melt-quenched amorphous 38.9In₂O₃–61.1SiO₂ (mol%); ML-r2SCAN with HSE06's shift (remark: a learned potential made the glass; this method failed a lab check); estimated Tauc gap: 3.3 eV
melt-quenched amorphous 52Ta₂O₅–48Nb₂O₅ (mol%); ML-r2SCAN with HSE06's shift (remark: a learned potential made the glass; this method failed a lab check); estimated Tauc gap: 4.3 eV
melt-quenched amorphous Si₀.₈₉Sr₀.₁₁O₁.₃₉₈N₀.₃₂₈; ML-r2SCAN with HSE06's shift (remark: a learned potential made the glass; this method failed a lab check); estimated Tauc gap: 5.7 eV
melt-quenched amorphous Al₀.₆₄Si₀.₂₁Hf₀.₁₅O₀.₉₆₆N₀.₄₇₆; ML-r2SCAN with HSE06's shift (remark: a learned potential made the glass; this method failed a lab check); estimated Tauc gap: 4.5 eV
amorphous Al69La31 oxide; ML-r2SCAN with HSE06's shift (remark: a learned potential made the glass; this method failed a lab check); estimated Tauc gap: 6.0 eV
melt-quenched amorphous Mo₅In₇₅Se₂₀; ML-r2SCAN with HSE06's shift (remark: a learned potential made the glass; this method failed a lab check); estimated Tauc gap: 0.7 eV
melt-quenched amorphous Si₀.₅Hf₀.₅O₁.₂₁₇N₀.₅₂₂; ML-r2SCAN with HSE06's shift (remark: a learned potential made the glass; this method failed a lab check); estimated Tauc gap: 4.3 eV
melt-quenched amorphous Sb₁₃In₇Se₈₀; ML-r2SCAN with HSE06's shift (remark: a learned potential made the glass; this method failed a lab check); estimated Tauc gap: 1.2 eV
melt-quenched amorphous 56.6SiO₂–13.2Lu₂O₃–12.6P₂O₅–17.6ZrO₂ (mol%); ML-r2SCAN with HSE06's shift (remark: a learned potential made the glass; this method failed a lab check); estimated Tauc gap: 5.9 eV
melt-quenched amorphous 64.3Al₂O₃–14.3La₂O₃–21.4TiO₂ (mol%); ML-r2SCAN with HSE06's shift (remark: a learned potential made the glass; this method failed a lab check); estimated Tauc gap: 4.6 eV
melt-quenched amorphous Ge₆Te₅₈Se₃₆; ML-r2SCAN with HSE06's shift (remark: a learned potential made the glass; this method failed a lab check); estimated Tauc gap: 0.7 eV
melt-quenched amorphous 96.9PbO–3.1La₂O₃ (mol%); ML-r2SCAN with HSE06's shift (remark: a learned potential made the glass; this method failed a lab check); estimated Tauc gap: 2.6 eV
amorphous Ge46P9Ca7Te38; ML-r2SCAN with HSE06's shift (remark: a learned potential made the glass; this method failed a lab check); estimated Tauc gap: 0.4 eV
melt-quenched amorphous 72ZnO–19GeO₂–9WO₃ (mol%); ML-r2SCAN with HSE06's shift (remark: a learned potential made the glass; this method failed a lab check); estimated Tauc gap: 3.3 eV
amorphous Ga41S37Se22; ML-r2SCAN with HSE06's shift (remark: a learned potential made the glass; this method failed a lab check); estimated Tauc gap: 2.2 eV
melt-quenched amorphous Ge₁₉Te₄₈Se₃₃; ML-r2SCAN with HSE06's shift (remark: a learned potential made the glass; this method failed a lab check); estimated Tauc gap: 0.9 eV